Machine-learning estimates, not calculations

ZnTe (space group F-43m), mobile interstitial He carrying total charge 0, zinc-blende by estimated HSE06 => rate-limiting migration barrier 0.63 eV
BAs (space group F-43m), Mo_i^+3, zinc-blende by ML-estimated r2SCAN => diffusion barrier 2.6 eV